Values estimated by a neural network for possibly hypothetical materials

[ML-DFT (r2SCAN)] CaLa4H10 (R-3m, No. 166): E_form = -0.71 eV per atom